Machine-learning estimates, not calculations

ML-estimated r²SCAN+rVV10 run on ErSb(100) with a Rh(111) overlayer finished: work of separation = 2.87 J/m2
ML-estimated r²SCAN+rVV10 run on Bi(0001)–fluorite-structured NiSi2(111) interface (remark: this method has passed no lab check, and failed one on pairs that react) finished: work of separation = 0.64 J/m2
ML-estimated r²SCAN+rVV10 run on BaS(100) with a ZnO2H2(101) overlayer finished: work of separation = 0.62 J/m2
ML-estimated r²SCAN+rVV10 run on Fm-3m KH(110) on R-3c LaAlO3(01-12) finished: work of separation = 1.06 J/m2